Estimated by a model fitted to DFT

compound; space group; system; theory; remark; result
zinc-blende AlAs; F-43m; C on As's site next to Mn on Al's site; ML-HSE06; -; binding energy (positive if they attract) (C_As(-1) + Mn_Al(0) → C_As–Mn_Al(-1)) 0.12 eV
rutile TiO2; P42/mnm; Be on Ti's site next to interstitial Li; ML-estimated HSE06; shallow levels aren't counted; transition level below conduction band (+1/-1) 2.71 eV
HfO2; Pca21; Cd on Hf's site next to N on O's site; surrogate HSE06; shallow levels aren't counted; transition level above valence band (+1/0) 2.29 eV
monoclinic ZrO2; P21/c; hafnium substituting for zirconium complexed with sodium substituting for zirconium; ML-estimated HSE06; shallow levels aren't counted; transition level above valence band (+1/-1) 0.71 eV
wurtzite ZnO; P63mc; phosphorus interstitial migration, +1 charge state; ML-predicted r2SCAN; -; migration barrier 1.16 eV
ordered Hf0.5Zr0.5O2; Pc; aluminum substituting for hafnium complexed with arsenic substituting for hafnium, ordered alloy; estimated HSE06; shallow levels aren't counted; transition level above valence band (+2/+1) 0.53 eV
In2O3; Ia-3; Ag migration by the interstitial mechanism, bixbyite, charge +2; surrogate HSE06; -; migration barrier 0.82 eV
β-Ga2O3; C2/m; zirconium substituting for gallium complexed with the carbon interstitial; ML-HSE06; -; binding energy (positive if they attract) (Zr_Ga(+1) + C_i(0) → Zr_Ga–C_i(+1)) 0.25 eV